Surrogate-model predictions

[ML-HSE06 hybrid DFT] baddeleyite-type hafnium(IV) oxide, nitrogen interstitial paired with the nitrogen interstitial: Eb for Fermi level at the host's own trapped hole's level (energy released on pairing) = -1.76 eV